Machine-learning estimates, not calculations

crystal, method, remark, work of separation (WoS) [J/m2]
Fm-3m GdSb(100)/Pm-3n V3Ge(100), estimated r²SCAN+rVV10, -, 2.38
Ibam Ba2ZnAs2(110) on P-3m1 ZrSe2(0001), estimated r²SCAN+rVV10, -, 0.62
R-3m MgCN2(01-12)/P42/mnm MgH2(100), estimated r²SCAN+rVV10, -, 0.37
Fm-3m Au(100)/P-3m1 BaMg2P2(0001), estimated r²SCAN+rVV10, this method failed a lab check: work of separation, 1.5